Neural-network predictions for materials that may not exist (not simulated directly).

TlCuTc3Cl9 in P-1 by ML-DFT (r2SCAN) => shear modulus 8.0 GPa
SrBeO2 in No. 152 by ML-r2SCAN+rVV10 => shear modulus 77 GPa